Values estimated by a neural network for known or invented materials:

Compound; Space group; Functional; Plasma frequency [eV]
Mo3TiGe2; Cmmm; ML-r2SCAN; 3.71